Values estimated by a neural network (not simulated directly)

crystal  space group  theory  elastic anisotropy (universal index)
tetragonal Y5Si2Mg  I4/mcm  ML-r2SCAN  0.66
monoclinic Sr3Al2Se6  C2/c  ML-r2SCAN+rVV10  0.48
orthorhombic K2SnTe2  Ibam  ML-r2SCAN+rVV10  2.12
hexagonal Y6CoSb2  P-62m  ML-r2SCAN  0.32
YScIn4Cu2  Cmcm  ML-r2SCAN  0.39
monoclinic MgTh2(PO4)3  C2/c  ML-r2SCAN  0.79
cubic Nb3W2SiB2  Pm-3  ML-r2SCAN  0.081
La2Ga2Al  C2/m  ML-r2SCAN  0.70
In5CuS8  C2  ML-r2SCAN  1.27
orthorhombic Ba3Lu2O6  Cmce  ML-r2SCAN  0.66
orthorhombic Sr2GePdPt5Rh3  Cmm2  ML-r2SCAN  0.159
cubic SrFeAgP2  F-43m  ML-r2SCAN  0.52
monoclinic La2GeTe4  Cc  ML-r2SCAN  0.56
tetragonal ordered Ba0.25Sr0.75S  P4/mmm  ML-r2SCAN+rVV10  0.59
orthorhombic Zn2Ge  Cmcm  ML-r2SCAN  1.63
Pr3Fe2Sb3O14  R-3m  ML-r2SCAN+U  0.035
monoclinic Ag2CdSiSe2S2  Pc  ML-r2SCAN+rVV10  0.49
orthorhombic HfIrCu  Cmcm  ML-r2SCAN  0.38
SrBi2O4  C2/m  ML-r2SCAN+U  2.43
tetragonal Y4Hf3  I4/mmm  ML-r2SCAN  0.78
tetragonal Sr14YMg  P4/mmm  ML-r2SCAN  3.5
triclinic Gd5Sn2O12  P1  ML-r2SCAN+U  0.184
Pt2GaIn  P-6m2  ML-r2SCAN  1.15
monoclinic Mn2Al2CuI11Br  P21/c  ML-r2SCAN+rVV10  0.79